Predictions of a model fitted to DFT for real and hypothetical materials (not simulated directly)

Formula & Symmetry & System & Theory & Remark & Result \\
\hline
monoclinic CsAlTe$_{3}$ & P2$_{1}$/c, monoclinic & neutral tellurium vacancy, Te-rich & ML-r2SCAN+rVV10 & - & defect formation energy 0.96 eV \\
orthorhombic Ta$_{5}$Co$_{5}$Se$_{8}$O$_{12}$ & Cmmm, orthorhombic & - & ML-r2SCAN+U+rVV10 and HSE06 & - & ε$_{∞}$ 7.68 \\
monoclinic LiVF$_{6}$ & C2/m, monoclinic & - & ML-HSE06 & - & estimated electronic band gap 4.93 eV \\
HfSn on an indium arsenide (001) substrate & - & - & ML-r2SCAN with HSE06 band edges & this method failed a lab check & φ$_{Bn}$ -0.49 eV \\
SrNiPt & P1 & - & ML-r2SCAN & - & bulk modulus K 90 GPa \\
Ca8Ir3Ge12 & Cmmm & neutral Ca vacancy, Ca-rich & ML-r2SCAN & - & defect formation energy 3.02 eV \\
In$_{0.125}$Ga$_{0.875}$As$_{0.8125}$Sb$_{0.1875}$/In$_{0.125}$Al$_{0.0625}$Ga$_{0.8125}$As, coherently strained to (001)-oriented GaAs & - & - & ML-HSE06 + spin-orbit coupling & this method failed a lab check & valence-band edge of the first layer above that of the second layer 0.33 eV \\
tetragonal SrSnTa$_{2}$O$_{7}$ & I$\bar{4}$m2, tetragonal & native tantalum interstitial, at the defect's most favorable μ limit & ML-r2SCAN with HSE06 band edges & further charges may be stable & defect formation energy E^f for a mid-gap Fermi level 3.45 eV \\
monoclinic YTOS & C2, monoclinic & - & ML-HSE06 & - & ε$_{∞}$ 5.45 \\
orthorhombic Ba$_{3}$Al$_{2}$F$_{12}$ & Pnnm, orthorhombic & silicon on the aluminum site & ML-DD-RSH-CAM & further charges may be stable & trap level E$_{t}$ − E$_{v}$ (0/+1) 8.97 eV \\
orthorhombic Cu$_{2}$Au$_{3}$Ag$_{3}$ & Fmm2, orthorhombic & - & ML-r2SCAN & - & estimated electronic band gap 0.00 eV \\
triclinic Co$_{8}$AuIn$_{7}$O$_{24}$ & P$\bar{1}$, triclinic & (1$\bar{1}$0) surface plane & ML-r2SCAN & - & surface energy σ 1.33 J m⁻² \\
Ba6Ge4Pd7Pt2 & P1 & - & ML-r2SCAN & - & estimated electronic band gap 0.00 eV \\
tetragonal LaBiSb & P4/nmm, tetragonal & - & ML-r2SCAN & - & bulk modulus K 54 GPa \\
orthorhombic Sr$_{6}$Zn$_{2}$Bi & Immm, orthorhombic & - & ML-r2SCAN & - & ΔH$_{f}$ -0.34 eV per atom \\
triclinic Ag$_{2}$InAsO$_{4}$ & P1, triclinic & barium on the silver site & ML-HSE06 & further charges may be stable & trap level E$_{t}$ − E$_{v}$ (0/+1) 1.34 eV \\
SiGe (Ge fraction 0.03125)/GaAsP (P fraction 0.4375), coherently strained to (001)-oriented GaAs & - & - & ML-HSE06 + spin-orbit coupling & this method failed a lab check & valence-band edge of the first layer above that of the second layer 0.05 eV \\
a-Si$_{0.82}$Mg$_{0.18}$O$_{1.392}$N$_{0.285}$ & - & - & ML-r2SCAN & a learned potential made the glass & energy of formation -2.54 eV per atom \\
amorphous 39.3HfO$_{2}$-19La$_{2}$O$_{3}$-23.8SiO$_{2}$-17.9TiO$_{2}$ (mol%) & - & - & ML-r2SCAN & a learned potential made the glass & dielectric constant κ (static) 18.0 \\
Au in Pt at 700 K & - & - & ML-r2SCAN & - & Gibbs free energy of grain boundary segregation -0.15 eV \\
Ni2In3 on InP(001) & - & - & ML-r2SCAN with HSE06 band edges & this method failed a lab check & φ$_{Bn}$ 0.39 eV \\
Hf2Fe2CrRhGa2 & P-4m2 & - & ML-r2SCAN & - & estimated electronic band gap 0.00 eV \\
tetragonal EuPd$_{2}$Bi$_{2}$ & P4/nmm, tetragonal & Pd/Eu site exchange, charge: 0 & ML-r2SCAN & - & antisite pair formation energy (nearby sites) 2.43 eV \\
tetragonal MoNi$_{2}$Rh & I$\bar{4}$m2, tetragonal & - & ML-r2SCAN & - & Drude plasma frequency 4.79 eV \\